We used a machine-learned model to estimate what the named method would give for every value below; these are not calculations or measurements. Some random noise has been added.

[ML-HSE06] The defect binding energy (pair and separate parts all uncharged, positive means bound) for a substitutional Cl atom and Ta occupying one Ge site side by side in germanium is about 1.78 eV.
For a system consisting of an extra Co atom between lattice sites as a nearest neighbour of F occupying one Ge site in Ge (Fd-3m), the ML-HSE06 neutral complex binding energy is 1.6 eV.
For reference, the ML-HSE06 neutral binding energy (referenced to the two isolated neutral defects, positive if pairing is favoured) for a defect pair in SiGe with a single Al atom replacing Ge next to Al occupying one Ge site is about 0.4 eV.
If you need the interstitial-to-cluster binding energy for the As4V complex in germanium with an interstitial Mo atom attached (remark: all defects neutral), ML-HSE06 gives 2.3 eV.
